Learned estimates of DFT results for materials that may not exist (not first-principles results).

RaZn2Si2O7 (Cmcm), In at the Zn position (In_Zn) by ML-DFT-HSE06 (remark: further charges may be stable) => donor level (0/+1) above Ev 4.39 eV
K2AuP (Cmcm), Se at the P position (Se_P) by ML-r2SCAN+rVV10 with HSE06 band edges (remark: further charges may be stable) => donor level (0/+1) above Ev 1.49 eV
MgCdSi2P4 (I-4), Sm at the Cd position (Sm_Cd) by ML-DFT-HSE06 (remark: further charges may be stable; 4f levels left out) => donor level (0/+1) above Ev 2.00 eV
CaMg3SiN4 (I4_1/a), Sn at the Mg position (Sn_Mg) by ML-DD-RSH-CAM (remark: further charges may be stable) => donor level (0/+1) above Ev 3.19 eV
YGaAs2 (I-42d), Tm at the Y position (Tm_Y) by ML-DFT-HSE06 (remark: further charges may be stable; 4f levels left out) => donor level (0/+1) above Ev 0.01 eV
Mg3MoO6 (R-3), Mg interstitial (Mg_i) by ML-DD-RSH-CAM (remark: further charges may be stable) => donor level (0/+1) above Ev 4.30 eV
SrNi2(AsO4)2 (P2_1/c), Ni-on-Sr antisite defect (Ni_Sr) by ML-r2SCAN with HSE06 band edges (remark: further charges may be stable) => donor level (0/+1) above Ev 0.94 eV
HfW2O8 (P-31c), missing O atom (V_O) by ML-DD-RSH-CAM (remark: further charges may be stable) => donor level (0/+1) above Ev 4.98 eV
ordered Mg0.2Cd0.8Te (R3m), Te-on-Cd antisite defect (Te_Cd) by ML-DFT-HSE06 (remark: further charges may be stable) => donor level (0/+1) above Ev 0.46 eV
ScN (F-43m), N-on-Sc antisite defect (N_Sc) by ML-DFT-HSE06 (remark: further charges may be stable) => donor level (0/+1) above Ev 1.70 eV
Ra4Hf3O10 (I4/mmm), Al at the Hf position (Al_Hf) by ML-r2SCAN with HSE06 band edges (remark: further charges may be stable) => donor level (0/+1) above Ev 0.80 eV
CaP (P-62m), O at the P position (O_P) by ML-DD-RSH-CAM (remark: further charges may be stable) => donor level (0/+1) above Ev 0.18 eV